# Estimates from a network trained on simulations for known or invented materials (not calculations)

We ran ML-r2SCAN+rVV10 on amorphous Al85Sn15 oxide (remark: a learned potential made the glass) and found that its energy of formation from the elements is -2.93 eV atom⁻¹.